Task: estimate the ML-r²SCAN+rVV10 result for IrCu₂Te₆ (space group P-31m).
Answer: inverse volume compressibility 57 GPa

Q: What does ML-r²SCAN+U give for RhCr₂Sc₃Y₆O₂₁ (space group P2₁3)?
A: The inverse volume compressibility is 148 GPa.

Task: estimate the ML-r2SCAN result for Au₆Rh₆Ga₈In₇Y₃Ba₄ (space group P4/mbm).
Answer: inverse volume compressibility 75 GPa

Q: What does ML-r2SCAN give for Ba2Pd4InGe3 (space group P-4m2)?
A: The inverse volume compressibility is 79 GPa.

Q: What does ML-r2SCAN give for W₂MoIn₄MnTa₄ (space group Pmmm)?
A: The inverse volume compressibility is 153 GPa.

Q: What does ML-r2SCAN give for Ti₂CP (space group C2/m)?
A: The inverse volume compressibility is 191 GPa.

Q: What does ML-r²SCAN+rVV10 give for MgCl₂ (space group P-3m1)?
A: The inverse volume compressibility is 17 GPa.

Task: estimate the ML-r2SCAN result for Bi₃PbTl₄ (space group Pmm2).
Answer: inverse volume compressibility 34 GPa

Task: estimate the ML-r2SCAN result for NiCo₂B₂ (space group Cmcm).
Answer: inverse volume compressibility 259 GPa

Task: estimate the ML-r2SCAN result for Ga₅RhU (space group P4/mmm).
Answer: inverse volume compressibility 103 GPa

Task: estimate the ML-r2SCAN result for Ta₂Pu₄O₁₁ (space group P-1).
Answer: inverse volume compressibility 144 GPa

Task: estimate the ML-r2SCAN result for PdIr₂InTi₆Sc₃ (space group R3m).
Answer: inverse volume compressibility 129 GPa

Task: estimate the ML-r²SCAN+U result for CrF2 (space group P21/c).
Answer: inverse volume compressibility 58 GPa

Task: estimate the ML-r2SCAN result for Sc₆PtSe₃S₂ (space group C2/m).
Answer: inverse volume compressibility 91 GPa

Q: What does ML-r2SCAN give for SnIr₃La₂Ge₄ (space group P-4m2)?
A: The inverse volume compressibility is 133 GPa.

Q: What does ML-r2SCAN give for Sc₂CuPdIr₂Ti₂ (space group P-4m2)?
A: The inverse volume compressibility is 172 GPa.